Surrogate-model predictions

crystal & symmetry & case & functional & remark & result \\
\hline
CaF2 & Fm-3m & interstitial vanadium (V, which isn't a vacancy) next to interstitial vanadium (V, which isn't a vacancy) & ML-estimated DFT-HSE06 & shallow levels aren't counted & transition level above valence band (+2/+1) 6.86 eV \\
β-Ga2O3 & - & C occupying one O site in the first coordination shell of one Y atom in place of a host Ga atom & ML-predicted HSE06 & - & charge-conserving binding energy for C_O(+4) + Y_Ga(0) → C_O–Y_Ga(+4) -0.44 eV \\
InGaAs2 & - & Si_As with a neighbouring V_As [+2], ordered zinc-blende & estimated r2SCAN & - & migration barrier 2.08 eV \\
rutile GeO2 & - & As occupying one Ge site next to the Cu_Ge substitutional defect & estimated HSE06 & - & binding energy (Fermi level at mid-gap) 1.14 eV \\
cubic GaAs & - & F on the As sublattice and the Zn_Ga substitutional defect side by side & ML-HSE06 & shallow levels aren't counted & transition level for +1/-1 relative to the VBM 1.06 eV \\
YF3 & - & interstitial Te atoms with charge 0, orthorhombic & ML-r2SCAN & - & energy barrier for diffusion (excluding formation) 0.58 eV \\
zinc-blende InP & - & Zn-on-In substitution as a nearest neighbour of the Ni interstitial & estimated HSE06 & - & fixed-charge binding energy for Zn_In(-1) + Ni_i(0) → Zn_In–Ni_i(-1) 0.23 eV \\
InGaZnO4 & P2/m & first-neighbour pair formed by the Hf-on-Zn substitution and one Re atom in place of a host Ga atom, an ordered alloy & ML-predicted HSE06 & - & fixed-charge binding energy for Hf_Zn(+2) + Re_Ga(0) → Hf_Zn–Re_Ga(+2) 0.23 eV \\
rock-salt MgO & - & Se_O substitution beside Ga in place of one Mg atom & ML-predicted HSE06 & - & equilibrium binding energy at the conduction band's bottom 0.71 eV \\
Ni & - & C_Ni–V_Ni complex, fcc & ML-predicted r2SCAN & - & migration barrier 1.24 eV \\
cubic GaSb & - & nearest-neighbor pair of an extra, interstitial gallium atom and a boron atom occupying a gallium site & ML-estimated HSE06 & - & energy gain upon B_Ga(0) + Ga_i(+1) → B_Ga–Ga_i(+1) 0.56 eV \\
rutile SnO2 & - & Ca_Sn substitution paired with a Sr atom occupying a Sn site & ML-predicted HSE06 & shallow levels aren't counted & -1/-2 thermodynamic level (from VBM) 1.58 eV \\
orthorhombic Si2N2O & - & I_N substitutional defect directly beside the V_O defect & ML-predicted HSE06 & - & binding energy (positive if they attract) (I_N(-1) + v_O(-1) → I_N–v_O(-2)) 2.03 eV \\
diamond (C) & - & nearest-neighbour pair of one Be atom in place of a host C atom and F occupying one C site & ML-predicted HSE06 & shallow levels aren't counted & transition level above valence band (+1/0) 1.45 eV \\
monoclinic ZrO2 & - & Te_O substitutional defect and the Mg-on-Zr substitution on neighbouring sites & ML-HSE06 & - & binding energy (attraction positive) for Mg_Zr(-2) + Te_O(+2) → Mg_Zr–Te_O(0) 2.3 eV \\
polar orthorhombic HfO2 & - & As occupying one Hf site directly beside Cu at an interstitial site & ML-predicted HSE06 & shallow levels aren't counted & depth of the -2/-4 level below the CBM 0.71 eV \\
wurtzite ZnO & - & substitutional Ti on the Zn sublattice paired with a F interstitial & ML-predicted HSE06 & - & pair binding energy (Ti_Zn(+2) + F_i(-1) → Ti_Zn–F_i(+1)) 1.24 eV \\
β-Si3N4 & - & single O interstitial as a nearest neighbour of the Zn_Si substitutional defect & ML-predicted HSE06 & shallow levels aren't counted & 0/-1 ionization level above the VBM 0.82 eV \\
cuprite Cu2O & - & B on Cu's site next to a vacancy of O & ML-estimated HSE06 & - & pair binding energy (B_Cu(+1) + v_O(0) → B_Cu–v_O(+1)) 0.14 eV \\
BeO & P63mc & substitutional S on the O sublattice diffusing with a O vacancy with charge +2, wurtzite & ML-estimated r2SCAN & - & long-range migration barrier 2.62 eV \\
alpha-quartz SiO2 & P3221 & complex of substitutional Nb on the Si site and one F atom in an interstitial position at nearest-neighbour separation & surrogate HSE06 & shallow levels aren't counted & -1/-2 thermodynamic level (from VBM) 6.96 eV \\
anatase TiO2 & I41/amd & V_Ti-V_Ti pair & surrogate HSE06 & shallow levels aren't counted & transition level above valence band (0/-4) 1.92 eV \\
zinc-blende GaP & - & Al on Ga's site next to Mg on Ga's site & ML-estimated HSE06 & - & stabilization energy of the pair in Al_Ga(0) + Mg_Ga(-1) → Al_Ga–Mg_Ga(-1) 0.01 eV \\
HfZrO4 & Pc & Ge on Zr's site next to Sr on Hf's site, an ordered alloy & ML-predicted HSE06 & - & binding energy for Ge_Zr(0) + Sr_Hf(0) → Ge_Zr–Sr_Hf(0) 1.02 eV \\